None of the values below was calculated or measured; each is a machine-learned estimate of what the named method would yield. Some random noise has been added.

In the case of the Sb-Sr pair (Sb_O–Sr_Mg) in magnesium monoxide, the binding energy Eb (energy released on pairing) for neutral pair from neutral constituents from surrogate hybrid DFT (HSE06) is -0.2 eV.
If you need the binding energy (neutral defects, positive if bound) for Be on Si's site next to interstitial O in 3C-SiC (F-43m), surrogate hybrid DFT (HSE06) gives 1.87 eV.
According to surrogate hybrid DFT (HSE06), the E$_b$ for neutral defects (positive if bound) for C on O's site next to S on O's site in theta-Al2O3 (C2/m) equals -0.08 eV.
Turning to boron at an interstitial site next to a titanium self-interstitial in anatase (titanium(IV) oxide), the surrogate hybrid DFT (HSE06) binding energy for neutral pair from neutral constituents (positive means attraction) amounts to -1.03 eV.
